Surrogate-model predictions

Formula & Method & Remark & Result \\
\hline
NiSi (001) (Pnma)/PdTe (10$\bar{1}$1) (P6$_3$/mmc) interface & surrogate r²SCAN+rVV10 & - & work of separation per unit area 2.06 J/m2 \\
FeB-type TiSi (001)–Co (0001) interface & surrogate r²SCAN+rVV10 & this method has passed no lab check, and failed one on pairs that react & interface separation energy 3.5 J/m2 \\
GaN (0001)A (P6$_3$mc)/MgI$_2$ (0001) (P$\bar{3}$m1) interface & surrogate r²SCAN+rVV10 & - & work of separation per unit area 0.17 J/m2 \\
Fm-3m Ir(110) on P63/mmc K3P(10-10) & surrogate r²SCAN+rVV10 & this method failed a lab check: work of separation & work of separation per unit area 1.77 J/m2 \\